Crystal & Symmetry & Method & Minimum reflectance of the dip [%] \\
\hline
La$_{2}$Zr$_{10}$Cr$_{2}$O$_{13}$ & Fd-3m & ML-r2SCAN+U & 34.0 \\
Chevrel phase TbMo$_{6}$Se$_{8}$ & - & ML-DFT (r2SCAN) & 40.6 \\
TaNbAl2Cr2Fe2 & P1 & ML-DFT (r2SCAN) & 52.2 \\
CaPt2Bi4 & Pnma & ML-DFT (r2SCAN) & 48.9 \\
Sr$_{2}$Pd$_{4}$GeBi$_{3}$ & P-4m2 & ML-r2SCAN+rVV10 & 25.2 \\
Mg$_{2}$Pd$_{3}$ZnAs$_{4}$ & P-4m2 & ML-DFT (r2SCAN) & 37.1 \\
Cu3Ti3S8 & R-3m & ML-DFT (r2SCAN) & 28.3 \\
Sr$_{7}$Zn$_{9}$Ga$_{10}$Rh$_{3}$Au$_{6}$ & C2/m & ML-DFT (r2SCAN) & 50.4 \\
Ac$_{2}$La$_{2}$Bi$_{2}$O & P4/mmm & ML-r2SCAN+rVV10 & 29.4 \\
Tc$_{8}$Al & Fmmm & ML-DFT (r2SCAN) & 61.2 \\
La10Si2Te16Pd7Pt & I4/mmm & ML-r2SCAN+rVV10 & 33.9 \\
Ti$_{2}$V$_{4}$Si$_{3}$Sb$_{3}$ & C2/c & ML-DFT (r2SCAN) & 43.9 \\
YAg3Al2 & Cmmm & ML-DFT (r2SCAN) & 43.9 \\
InTa$_{3}$Se$_{6}$ & R-3 & ML-r2SCAN+rVV10 & 27.0 \\
NbPt$_{5}$Ag & P4/mmm & ML-DFT (r2SCAN) & 58.6 \\
LaNiRhAlP & P4/nmm & ML-DFT (r2SCAN) & 41.8 \\
Sr$_{2}$Zn$_{3}$ & Immm & ML-DFT (r2SCAN) & 49.3 \\
TiNiCu & P-62m & ML-DFT (r2SCAN) & 52.5 \\
EuNiSb & P4/nmm & ML-DFT (r2SCAN) & 29.6 \\
FePtGe & F-43m & ML-DFT (r2SCAN) & 44.4 \\
LiMg$_{2}$SbP & Cm & ML-DFT (r2SCAN) & 22.6 \\
ZrNaSb & P6$_{3}$/mmc & ML-DFT (r2SCAN) & 34.4 \\
WZr$_{2}$C & R-3m & ML-DFT (r2SCAN) & 42.9 \\
Ca2Li4GeP3 & P-4m2 & ML-DFT (r2SCAN) & 20.3 \\
Ca$_{4}$AuSnN$_{2}$ & Amm2 & ML-DFT (r2SCAN) & 31.1 \\
Ca$_{2}$Ru$_{7}$O$_{20}$ & I4/m & ML-DFT (r2SCAN) & 28.9 \\
SrNiPdO$_{2}$ & I-4m2 & ML-DFT (r2SCAN) & 23.9 \\
Zr$_{5}$PtRu$_{4}$ & P4/mmm & ML-DFT (r2SCAN) & 45.0 \\
TmCaCuGeSi2 & P-6m2 & ML-DFT (r2SCAN) & 41.0 \\
PdAg$_{2}$ & Fm-3m & ML-DFT (r2SCAN) & 48.4 \\
CaTiFe$_{4}$ & F-43m & ML-DFT (r2SCAN) & 49.0 \\
SrCaZn12GaCu2 & Pm & ML-DFT (r2SCAN) & 66.7 \\